Calculated results with some random noise added

Crystal  Space group  Case  Theory  Remark  Result
monoclinic HfO2  P21/c, #14  defect pair of Hf-site Al and Hf-site In  approximate HSE06  the host may rearrange around Al_Hf–In_Hf(+1); a lower state of Al_Hf–In_Hf(+1) may be missing; the host may rearrange around Al_Hf(+1); the host may rearrange around In_Hf(+1)  binding energy Eb (energy released on pairing) for Fermi level at the host's own trapped hole's level 1.06 eV
alpha-Al2O3  -  defect pair of Al-site Ga and Al-site Ge  approximate HSE06  -  binding energy Eb (energy released on pairing) for neutral defects -0.2 eV